Neural-network predictions for materials that may not exist (not first-principles results).

Formula  Symmetry  Theory  Remark  Result
I4/mmm Pt2Si(112) on Fm-3m KF(100)  -  ML-r²SCAN+rVV10 with HSE06 band edges  this method failed a lab check  electron barrier 4.49 eV
barium copper zinc oxide Ba2CuZnO4  No. 44  ML-DFT (r2SCAN)  without LO-TO splitting  highest zone-center phonon 576 cm⁻¹